GaSbO4 (Pnc2), (013) surface plane / ML-r2SCAN / valence band maximum below the vacuum level 7.58 eV